Source of all values: a machine-learned model estimating the named method's output, not calculations or measurements. Some random noise has been added.

Based on ML-predicted r2SCAN, the dopant segregation energy (best interface site relative to the semiconductor interior, negative if the interface is preferred) for the B interstitial located at the SiGe(110)/Mn5Ge3 boundary (remark: an idealized interface) is estimated at about -3.92 eV.
For a complex of the Ta_i defect and an extra Cr atom between lattice sites at nearest-neighbour separation in germanium, the binding energy (drop in energy from two distant neutral defects to one neutral pair) at the ML-predicted HSE06 level of theory is 1.52 eV.
Our ML-predicted r2SCAN estimate of the best-site segregation energy for W (bcc) on SiGe(001) with a single Ru interstitial at the interface (remark: an idealized interface) is about -2.6 eV.
Modelling a defect pair in Ge with Fe on a host lattice site next to the Fe_i defect with ML-predicted HSE06, one finds that the binding energy (energy released when two neutral defects form a neutral pair) is 1.77 eV.
Property: relaxed adhesion energy (work per area to split the interface, minimized over which surface keeps the impurity); system: a film of Pd(001) on rutile-type RuO2(101) with Cl impurities at 1.2e15 cm⁻² at the interface (remark: not checked against measurements); ML-predicted r2SCAN value: 0.6 J/m².
This section concerns W at an interstitial site at the interface between Ca5Ge3 and Si(110) (remark: an idealized interface), whose interfacial segregation energy in ML-predicted r2SCAN is -1.29 eV.
The value we adopt for the ML-predicted r2SCAN segregation energy (dopant energy at the best interface site minus that inside the semiconductor) of a single Al interstitial placed at the amorphous SnO2-on-Si(001) interface (remark: an idealized interface; a learned potential made the glass) is about -4.8 eV.
Applied to a defect pair in Si (Fd-3m) with Co occupying one Si site next to one B atom in an interstitial position (remark: all defects neutral), ML-predicted HSE06 gives the pair binding energy as 3.0 eV.
The short answer is that the ML-predicted r2SCAN segregation energy (energy change on moving the dopant from inside the semiconductor to its most stable interface site) for an extra Mo atom between lattice sites located at the Si(110)/Zn boundary (remark: an idealized interface) is -1.71 eV.
The ML-predicted HSE06 data give the pair binding strength (energy by which the neutral pair lies below its separate neutral constituents) for Nb at a site normally held by W with Br at a site normally held by S as its nearest neighbour in WS2 (P63/mmc) as 1.6 eV.
